Q: What does ML-r2SCAN give for PtBi<sub>2</sub> on InP(110)?
A: The interface energy is 0.71 J/m².

Q: What does ML-r2SCAN give for ZnPt<sub>9</sub>Y<sub>2</sub> (P4/mmm)?
A: The plasma frequency is 4.16 eV.

Task: estimate the ML-r2SCAN result for the W<sub>3</sub>Mn<sub>11</sub>N<sub>14</sub>(42-3) surface (C2).
Answer: surface energy 1.62 J/m2

Task: estimate the ML-r2SCAN, quasi-harmonic to first order result for VNi3B3Sb2C3 (P-3m1).
Answer: mean linear thermal expansion at 300 K by r2SCAN 8.0 10⁻⁶/K

Q: What does ML-r2SCAN+U give for Cu<sub>2</sub>CdB<sub>2</sub>O<sub>6</sub> (I-42m)?
A: The hole mass is 4.3 m_e.

Q: What does ML-r2SCAN+D3 give for non-crystalline Sb<sub>24</sub>Si<sub>13</sub>As<sub>13</sub>Se<sub>50</sub> (remark: a learned potential made the glass)?
A: The estimated gap without tail states is 1.61 eV.

Q: What does ML-r2SCAN give for TaCaO<sub>4</sub> (P-4)?
A: The estimated band gap is 2.09 eV.

Q: What does ML-r2SCAN give for AgZr<sub>3</sub>Ti<sub>2</sub> (P4/mmm)?
A: The estimated band gap is 0.00 eV.

Q: What does ML-r2SCAN+rVV10 give for monolayer MoS2 on WSi2(110)?
A: The unrelaxed work of separation is 0.95 J/m².

Q: What does ML-r2SCAN give for K2Zn3Se4 (Pmmm)?
A: The static dielectric constant is 10.0.

Q: What does ML-HSE06 with spin–orbit coupling give for the In<sub>0.375</sub>Ga<sub>0.625</sub>As<sub>0.0625</sub>Sb<sub>0.9375</sub>/In<sub>0.4375</sub>Ga<sub>0.5625</sub>As<sub>0.6875</sub>Sb<sub>0.3125</sub> interface, coherently strained to (001)-oriented In<sub>0.125</sub>Al<sub>0.875</sub>Sb (remark: this method failed a lab check)?
A: The hole barrier from the first layer into the second is 0.15 eV.

Task: estimate the ML-r2SCAN result for NbAgO<sub>3</sub> (P2<sub>1</sub>/m) (remark: without LO-TO splitting).
Answer: highest zone-center phonon frequency 868 cm-1

Task: estimate the ML-r2SCAN result for TaScO<sub>4</sub> (Imma).
Answer: electronic permittivity 4.39

Q: What does ML-r2SCAN+rVV10 give for K2HgPa2Se6 (C2/m)?
A: The formation energy is -1.42 eV/atom.

Q: What does ML-r2SCAN give for BaTaZn3 (Cmcm)?
A: The estimated band gap is 0.00 eV.

Q: What does ML-r2SCAN+rVV10 with HSE06 band edges give for tetragonal BaO<sub>2</sub>(110) with an orthorhombic PbO(100) overlayer, lattice match 2?
A: The valence offset (film less substrate) is -0.43 eV.

Q: What does ML-r2SCAN give for the Co_Sc–Sc_Co double antisite in Pt<sub>2</sub>Co<sub>3</sub>Sc<sub>15</sub>C<sub>20</sub> (F-43m) (charge: 0)?
A: The energy to exchange two nearby atoms is 2.88 eV.

Task: estimate the ML-r2SCAN result for WSi<sub>2</sub> on diamond(111).
Answer: interface energy 3.80 J/m²

Task: estimate the ML-r2SCAN result for RuPd7 (Fm-3m).
Answer: estimated band gap 0.00 eV

Q: What does ML-HSE06 with spin–orbit coupling give for the Zn<sub>0.75</sub>Cd<sub>0.25</sub>S<sub>0.8125</sub>Se<sub>0.1875</sub>/Al<sub>x</sub>Ga<sub>1−x</sub>As (x = 0.1875) interface, coherently strained to (001)-oriented Si<sub>0.71875</sub>Ge<sub>0.28125</sub> (remark: this method failed a lab check)?
A: The electron barrier from the first layer into the second is 0.27 eV.

Q: What does ML-r2SCAN give for the BaBiO<sub>5</sub>As(11-2) surface (P-1)?
A: The ionization energy is 6.31 eV.

Q: What does ML-r2SCAN give for the NbTi/a-HfSiO<sub>4</sub> interface (remark: a learned potential made the glass; this method failed a lab check)?
A: The effective work function is 4.03 eV.

Q: What does ML-HSE06 with spin–orbit coupling give for the In<sub>x</sub>Ga<sub>1−x</sub>As (x = 0.6875)/In<sub>0.5625</sub>Ga<sub>0.4375</sub>P<sub>0.5625</sub>Sb<sub>0.4375</sub> interface, coherently strained to (110)-oriented GaAs (remark: this method failed a lab check)?
A: The hole barrier from the first layer into the second is -0.28 eV.

Q: What does ML-r2SCAN+rVV10 with HSE06 band edges give for tetragonal Ba<sub>2</sub>ZrS<sub>4</sub>(001) with a cubic RbF(100) overlayer?
A: The valence offset (film less substrate) is -4.05 eV.

Task: estimate the ML-r2SCAN+U result for AlCoMg<sub>14</sub>O<sub>16</sub> (C2/c).
Answer: formation energy -2.92 eV/atom

Q: What does ML-HSE06 give for CuBa<sub>4</sub>AsS<sub>3</sub> (P6<sub>3</sub>/mmc)?
A: The estimated band gap is 1.07 eV.

Task: estimate the ML-r2SCAN result for InCu<sub>2</sub>O<sub>4</sub> (I4<sub>1</sub>/a).
Answer: bulk modulus 178 GPa

Q: What does ML-r2SCAN give for a neutral N-site vacancy (V<sub>N</sub>) in Mg<sub>3</sub>N<sub>2</sub> (Pbcn) (N-rich)?
A: The formation energy is 3.69 eV.

Task: estimate the ML-r2SCAN+rVV10 result for LaTcO4(CO3) (P21).
Answer: shear modulus 20.7 GPa

Q: What does ML-r2SCAN+D3 give for non-crystalline Si<sub>26</sub>Te<sub>51</sub>Se<sub>23</sub> (remark: a learned potential made the glass)?
A: The formation energy is -0.10 eV/atom.

Q: What does ML-r2SCAN+rVV10 give for C16H12Cl2O4 (P-1)?
A: The hole mass is 6.5 m_e.

Q: What does ML-r2SCAN give for SnLa<sub>2</sub>As (Cmcm)?
A: The bulk modulus is 61 GPa.